Crystal, Symmetry, Case, Functional, Result
Ir11Ga, "P4/mmm, tetragonal", -, ML-r²SCAN, bulk modulus 347 GPa
LaWN3, P41, -, an ML model of an optimally tuned hybrid with spin-orbit coupling, estimated band gap 1.63 eV
Nb4VO8, P63/mmc, "neutral V vacancy, V-rich", ML-r²SCAN, formation energy 2.32 eV
SrCrCl4, "Pbca, orthorhombic", -, ML-HSE06+D3, estimated band gap 3.83 eV